Neural-network predictions for real and hypothetical materials

Calculations on Co2PtSe6 in C2/m with ML-r2SCAN+rVV10 yield an enthalpy of formation of -0.3 eV/atom.
Calculations on K in an interstitial position (K_i) in GeSi2O6 in C2/c with an ML model of the study of a defect (r2SCAN, against HSE06's band edges, with one trapped carrier's self-interaction removed) (remark: further charges may be stable) yield a defect formation enthalpy at mid-gap EF under the growth conditions most favourable to the defect of 0.3 eV.
Calculations on amorphous Zn16.1Al11.1Si9.9Ga4.1O58.8 with ML-r2SCAN+rVV10 (remark: a learned potential made the glass) yield an elastic modulus of 95 GPa.
Calculations on K5Zn10Po6Bi4 in P-1 with ML-DFT-r2SCAN yield a predicted Eg of 0.0 eV.
With ML-RPBE, we obtain for CsBiMoSe5 (001) in P1 a CO adsorption energy (RPBE) of 0.0 eV.
Calculations on Fe3As (11-20) in P6_3/mmc with ML-r2SCAN+rVV10 yield a surface energy σ of 1.5 J/m2.
With ML-r2SCAN with HSE06 band edges, we obtain for copper(II) sulfide deposited on gallium antimonide (100) (remark: this method failed a lab check) an Ec − EF at the interface of 0.4 eV.
With ML-DFT-r2SCAN, we obtain for InMoO6 in P2 a low-frequency dielectric constant of 14.